{"formula": "rhombohedral barium scandium hafnium sulfide BaSc2HfS6", "sg": "R3", "xc": "ML-DFT (r2SCAN)", "electron band mass [mₑ]": 1.6}
{"formula": "triclinic N10H4O4Ti", "sg": "P-1", "xc": "ML-r2SCAN+rVV10", "electron band mass [mₑ]": 9}
{"formula": "monoclinic NaB4C2N3", "sg": "C2/c", "xc": "ML-DFT (r2SCAN)", "electron band mass [mₑ]": 0.6}
{"formula": "monoclinic CsYGeS4", "sg": "P21", "xc": "ML-DFT (r2SCAN)", "electron band mass [mₑ]": 1.3}